Calculated results with some random noise added

monoclinic HfO2 [P21/c], F on O's site next to interstitial H by approximate DFT-HSE06 → association energy for F_O^{+1} + H_i^{+1} -> (F_O–H_i)^{+2} (isolated defects minus complex) -0.04 eV
alpha-Al2O3 [R-3c], C on O's site next to N on O's site by approximate DFT-HSE06 (remark: C_O–N_O(+5) may not be converged; the host may rearrange around C_O–N_O(+3)) → charge-state transition level (+5/+3) referenced to the VBM 0.98 eV